Machine-learning estimates.

NiAl(110)/single-layer MoSi2N4 contact
functional: ML-r²SCAN+rVV10 with HSE06 band edges
remark: this method failed a lab check
n-type Schottky barrier height: 1.02 eV

Hf6NbP7O26(001) slab (P-1), from the bulk band edges
functional: ML-r²SCAN
ionization energy: 4.58 eV

Ti9GeS16 (P-3m1), neutral germanium vacancy, Ge-rich
functional: ML-r²SCAN
defect formation energy: -0.03 eV

Mg2TiS4 (Imma)
functional: ML-r²SCAN
effective hole mass: 0.92 m_e

Zn3InGaO6 (R3m), gallium-site niobium
functional: ML-r²SCAN with HSE06 band edges
remark: further charges may be stable
transition level ε(+/0) measured from the VBM: 2.80 eV

silicon yttrium strontium oxynitride glass (Y/(Si+Y+Sr) = 0.12, Sr/(Si+Y+Sr) = 0.08, N/(N+O) = 0.19)
functional: ML-r²SCAN+rVV10
remark: a learned potential made the glass
formation energy E_f: -2.70 eV atom⁻¹

Pnma Fe3C(010) on P21/c NdPO4(011)
functional: ML-r²SCAN+rVV10
remark: this method failed a lab check
work of separation W_sep: 1.12 J m-2

TaS2/single-layer Bi2Se3 contact
functional: ML-r²SCAN+rVV10 with HSE06 band edges
remark: this method failed a lab check
n-type Schottky barrier height: 0.47 eV

Ca2CuPPd(112) slab (I4/mmm)
functional: ML-r²SCAN
surface energy per unit area: 0.81 J m-2

Cs5P5Te12 (P-4)
functional: ML-r²SCAN+rVV10
formation enthalpy: -0.49 eV atom⁻¹

Sr6Te5Se (C2/m)
functional: ML-r²SCAN+rVV10
effective hole mass: 0.65 m_e

Ta0.56Nb0.22Al0.22O2.28 glass
functional: ML-r²SCAN+rVV10
remark: a learned potential made the glass
modulus of elasticity: 88 GPa

Ir(100)/single-layer ZrS3 contact
functional: ML-r²SCAN+rVV10
work of adhesion W_adh for rigid separation: 3.20 J m-2

Y6O8Se(100) slab (C2/m)
functional: ML-r²SCAN
ionization energy: 5.27 eV

SrMg2O3 (P-3m1)
functional: ML-r²SCAN
ε_elec from r2SCAN: 3.39

Os(0001)/single-layer ZrSe2 contact
functional: ML-r²SCAN+rVV10 with HSE06 band edges
remark: this method failed a lab check
n-type Schottky barrier height: 0.39 eV

EuTiSbO6(2-1-12) slab (P312), from the bulk band edges
functional: ML-r²SCAN
ionization energy: 7.10 eV

Ca2Ir2As (C2/c), neutral calcium vacancy, Ca-rich
functional: ML-r²SCAN
defect formation energy: 2.87 eV

LaCo6P4 (P-6m2)
functional: ML-r²SCAN
formation enthalpy: -0.62 eV atom⁻¹

Ga2Se5 (Cc)
functional: ML-r²SCAN
average electron effective mass: 0.47 m_e

CaInF5 (Immm)
functional: ML-r²SCAN
effective hole mass: 4.0 m_e

Pb0.5Ca0.5HfO3/LaScO3 interface, coherently strained to (001)-oriented CaSnO3
functional: an ML model of a dielectric-dependent hybrid + spin-orbit coupling
remark: this method failed a lab check
barrier height for holes going from the first layer to the second layer: 1.10 eV

magnesium silicon nitride (MgSiN2) (P-4m2), (112) slab
functional: ML-r²SCAN
ionization energy: 5.16 eV

Te0.61Se0.27Ga0.08Si0.04 glass
functional: an ML model of a learned potential
specific mass: 5.16 g/cm^3